## hexagonal AlNb₂N (P6₃/mmc, #194)
ML-r2SCAN results
mean linear CTE at 300 K: 7 10⁻⁶/K

## hexagonal Au₃Nb (P6̄m2, #187)
ML-r2SCAN results
mean linear CTE at 300 K: 14 10⁻⁶/K

## Nd2Sm (Fm-3m)
ML-r2SCAN, quasi-harmonic to first order results
mean linear thermal expansion coefficient at 300 K from r2SCAN: 10 10⁻⁶/K

## tetragonal CuRuSc₂ (P4/mmm, #123)
ML-r2SCAN results
mean linear CTE at 300 K: 10 10⁻⁶/K

## monoclinic Ga₂S₃ (Cc, #9)
ML-r2SCAN results
mean linear CTE at 300 K: 9 10⁻⁶/K

## orthorhombic Pt₃In₃Al₁₀Gd₆ (Cmmm, #65)
ML-r2SCAN results
mean linear CTE at 300 K: 11 10⁻⁶/K

## Zn2AsN3 (Cmc21)
ML-r2SCAN+rVV10, quasi-harmonic to first order results
mean linear thermal expansion coefficient at 300 K from r2SCAN: 5 10⁻⁶/K

## monoclinic Ga₁₉Ge₁₂ (C2, #5)
ML-r2SCAN, quasi-harmonic to first order results
mean linear thermal expansion coefficient at 300 K from r2SCAN: 11 10⁻⁶/K

## tetragonal Rh₂ErB₂ (I4/mmm, #139)
ML-r2SCAN, quasi-harmonic to first order results
mean linear thermal expansion coefficient at 300 K from r2SCAN: 8 10⁻⁶/K

## tetragonal Ni₄Mg₂SiSb (P4/mmm, #123)
ML-r2SCAN, quasi-harmonic to first order results
mean linear thermal expansion coefficient at 300 K from r2SCAN: 18 10⁻⁶/K

## orthorhombic CuLaSrGe₃ (Fmmm, #69)
ML-r2SCAN, quasi-harmonic to first order results
mean linear thermal expansion coefficient at 300 K from r2SCAN: 13 10⁻⁶/K

## cubic W₄Ti₃C₇ (P4₁32, #213)
ML-r2SCAN, quasi-harmonic to first order results
mean linear thermal expansion coefficient at 300 K from r2SCAN: 5 10⁻⁶/K